## crystalline AuMo on amorphous Al2O3 with 7 O/nm² between them
ML-r2SCAN results
remark: a learned potential made the glass; this method failed a lab check
effective work function: 5.7 eV

## Pt₃Ni/a-ZrO₂ gate stack
ML-r2SCAN results
remark: a learned potential made the glass; this method failed a lab check
effective work function: 5.0 eV

## AgRe/a-HfO₂ gate stack
ML-r2SCAN results
remark: a learned potential made the glass; this method failed a lab check
effective work function: 3.9 eV

## crystalline Ta₃Al/a-ZrO₂ gate stack
ML-r2SCAN results
remark: a learned potential made the glass; this method failed a lab check
effective work function: 3.7 eV